# Surrogate-model predictions for materials that may not exist

a-TaH (atomic ratio Ta:H = 63:37, 2.102 g/cc) was studied in ML-r2SCAN+rVV10 (remark: a learned potential made the glass), where its formation energy equals 0.00 eV/atom.
amorphous Ca73Mg22La5 was studied in ML-r²SCAN (remark: a learned potential made the glass), where its formation energy equals 0.06 eV/atom.
Within ML-r2SCAN+rVV10, amorphous P15S28Se57 (remark: a learned potential made the glass) is found to have a formation energy of 0.04 eV/atom.
amorphous Ni65Co19Ta16 was studied in ML-r²SCAN (remark: a learned potential made the glass), where its formation energy equals -0.04 eV/atom.
amorphous C69Si17B14 at 2.982 g/cm³ was studied in ML-r2SCAN+rVV10 (remark: a learned potential made the glass), where its formation energy equals 0.49 eV/atom.
Within ML-r2SCAN+rVV10, a-SnGeSe (atomic ratio Sn:Ge:Se = 10:31:59) (remark: a learned potential made the glass) is found to have a formation energy of -0.22 eV/atom.
Within ML-r2SCAN+rVV10, a-Mg29.4W10.3O60.3 (remark: a learned potential made the glass) is found to have a formation energy of -2.68 eV/atom.
a-Al21Si19.3O38.8N20.9 was studied in ML-r2SCAN+rVV10 (remark: a learned potential made the glass), where its formation energy equals -2.36 eV/atom.
Within ML-r2SCAN+rVV10, amorphous Zn52Y26Ag22 oxide (remark: a learned potential made the glass) is found to have a formation energy of -2.02 eV/atom.
a-Al18.3Ba15.3Si5.9Ca3O57.5 was studied in ML-r2SCAN+rVV10 (remark: a learned potential made the glass), where its formation energy equals -3.23 eV/atom.
amorphous Si61Ta34Hf5 oxide was studied in ML-r2SCAN+rVV10 (remark: a learned potential made the glass), where its formation energy equals -3.00 eV/atom.
Within ML-r²SCAN, a-MgBN (atomic ratio Mg:B:N = 8:7:85) (remark: a learned potential made the glass) is found to have a formation energy of -0.63 eV/atom.